Formula & Space group & System & Method & E_f [eV] \\
\hline
Y2CdS4 & Fd-3m & neutral S vacancy, S-rich & ML-r²SCAN+rVV10 & 3.8 \\
Sb2Sn2Ni5 & P-3m1, trigonal & neutral Ni vacancy defect (VNi), Ni-rich regime & ML-r²SCAN+rVV10 & 0.4 \\
RbCuOS & P2_1/c, monoclinic & neutral Cu vacancy defect (VCu), Cu-rich regime & ML-r²SCAN & 1.3 \\
CsLiCrO4 & F-43m & neutral Cs vacancy, Cs-rich & ML-r²SCAN & 5.7 \\
Ti2MgN3 & Fddd, orthorhombic & neutral N vacancy defect (VN), N-rich regime & ML-r²SCAN & 3.1 \\
RbCsGeS3 & C2/m, monoclinic & neutral S vacancy defect (VS), S-rich regime & ML-r²SCAN+rVV10 & 1.6 \\
Ti4Mg2CN & P-3m1, trigonal & neutral Mg vacancy defect (VMg), Mg-rich regime & ML-r²SCAN & 2.0 \\
BaIr2 & Fd-3m & neutral Ba vacancy, Ba-rich & ML-r²SCAN & 1.7 \\
InMgAsS & R3m, rhombohedral & neutral S vacancy defect (VS), S-rich regime & ML-r²SCAN+rVV10 & 4.0 \\
Ga4Cu9 & P4/mmm, tetragonal & neutral Cu vacancy defect (VCu), Cu-rich regime & ML-r²SCAN & 0.3 \\
Hf3Li2Te3O12 & Cc, monoclinic & neutral O vacancy defect (VO), O-rich regime & ML-r²SCAN & 3.4 \\
BiZn2AgSe4 & I-42m, tetragonal & neutral Zn vacancy defect (VZn), Zn-rich regime & ML-r²SCAN & 2.4 \\
Ta3CaS6 & Immm, orthorhombic & neutral S vacancy defect (VS), S-rich regime & ML-r²SCAN & 3.6 \\
CoCa2F7 & Pnma, orthorhombic & neutral Co vacancy defect (VCo), Co-rich regime & ML-r²SCAN+U & 9.0 \\
MoSr4RaN4 & P4/nbm, tetragonal & neutral N vacancy defect (VN), N-rich regime & ML-r²SCAN & 2.7 \\
ZrPSe & C2/m & neutral Zr vacancy, Zr-rich & ML-r²SCAN+rVV10 & 6.0 \\